ML-DFT-r2SCAN predicts that SrPtTeO6 in P42nm has a splitting between the lowest and second-lowest conduction bands of 0.24 eV.